Estimates, from a fitted model

Columns: ML-estimated forbidden gap [electron volts]; ML-estimated thermal conductivity [W/(m K)]; ML-estimated Debye temperature [kelvins]; ML-estimated volume per atom [Å³]
HfCl1.2I2.8: 2.6, 0.72, 114, 36.9
Co0.27Fe0.73TiO3: 1.5, 2.65, 546, 10.57
Mg0.03OsAs1.97: 0.9, 11.9, 409, 16.76
ZnIn2Mo0.9S0.1O7: 3.4, 1.81, 343, 13.25
TeGeO3: 3.8, 2.75, 299, 15.55
SiInAgSe4: 2.2, 0.75, 196, 25.5
RbNbS2O7: 3.8, 1.62, 283, 15.68
HoMnS3: 1.2, 1.46, 308, 19.83
NaErTe2 [No. 113]: 2.1, 1.58, 190, 31.1
Ca0.4Ba0.6ErAgS3: 2.5, 0.99, 262, 23.1
Rb5Zn2S5: 3.8, 1.05, 195, 30.4
SrCaO2: 6.1, 8.2, 506, 15.38
Li2SiPbS4: 2.6, 1.32, 270, 20.1
Y2CuAgSe4: 1.8, 0.95, 226, 23.9
Cd0.2In0.95Te0.05As0.8: 0.40, 2.79, 213, 27.8
Cs2AgBiBr5.48I0.52: 2.2, 0.308, 134, 36.9